Estimates, from a fitted model

For each compound: ML-estimated highest phonon frequency [cm-1]; ML-estimated θ_D [kelvins]
LuAgCs₂I₆: 156 110
TaEr₃: 139 180
CrCoBa₂O₆: 772 350
Pb₂Ba₃O₅: 419 210
Ce0.86La0.14O1.915: 529 440
MnSi₁₂Ru₄: 476 570
Gd2PrSbO6: 659 340
SrCd3GeF12: 559 300
SmMnP₀.₈As₀.₂O: 472 300
SbNO: 936 230
CaAlGeH: 1210 390
P6₃mc Zn₀.₇₇Fe₀.₂₃S: 347 330
F₂: 1108 160
Ag₁.₄Li₀.₆PdO₂: 596 230
Fm-3m Mg0.2Sr0.8O: 428 450
iodine monofluoride (IF): 415 140